- tetragonal AcOBr (001) on top of orthorhombic perovskite BaTiO3 (100): ML-r2SCAN+rVV10 (remark: this method failed a lab check) ideal work of separation 0.50 J m⁻²
- amorphous Mg0.4Si0.27La0.25Li0.08O1.355: ML-DFT-HSE06 (remark: a learned potential made the glass) predicted band gap Eg including band-tail states 5.31 eV
- La3ScCo2O8 (Imma, #74), (001) surface: ML-DFT-r2SCAN IP 3.91 eV
- amorphous As94Y6 oxide: ML-DFT-HSE06 (remark: a learned potential made the glass) predicted band gap Eg including band-tail states 4.38 eV
- ErAu/β-Ga2O3 (-201): ML-DFT-r2SCAN interfacial energy -4.34 J m⁻²
- cubic CoGa (110) on top of orthorhombic Mg2SiO4 (100): ML-r2SCAN+rVV10 with HSE06 band edges (remark: this method failed a lab check) electron Schottky barrier 3.70 eV
- bcc Ta, dilute Co impurity: ML-DFT-r2SCAN E_sol relative to the pure solute element 0.29 eV
- HfMo2/Si (110), with segregated La: ML-r2SCAN with HSE06 band edges (remark: this method failed a lab check) electron Schottky barrier 0.35 eV
- Ti10Ga2Pd3Pt9 (C2): ML-DFT-r2SCAN plasma frequency 2.01 eV
- TbNiSb (F-43m, #216), carriers: holes: ML-HSE06 with spin-orbit coupling where it matters, averaged at 300 K, over all directions average hole effective mass (HSE06) 0.295 m_e
- amorphous GeLaAlOxNy (Ge:La:Al = 65:32:3, O:N = 81:19): ML-r2SCAN+rVV10 (remark: a learned potential made the glass) Young modulus 82 GPa
- trirutile MgSb2O6 (001) on top of monoclinic BiVO4 (010): ML-r2SCAN+rVV10 (remark: this method failed a lab check) ideal work of separation 1.71 J m⁻²
- amorphous Sb0.6Te0.11Se0.29: ML-r2SCAN+rVV10 (remark: a learned potential made the glass) formation energy per atom -0.03 eV/atom
- ordered InAs0.5P0.5 (P-4m2, #115), Sn(In) defect: ML-r2SCAN+rVV10 with HSE06 band edges (remark: further charges may be stable) (+1/0) donor level above the valence band 0.87 eV
- ErAu/AlN (000-1): ML-r2SCAN with HSE06 band edges (remark: this method failed a lab check; 4f levels left out) electron Schottky barrier 2.00 eV
- Ca2Ni3BiP4O18 (Pm): ML-r2SCAN+U predicted band gap 0.10 eV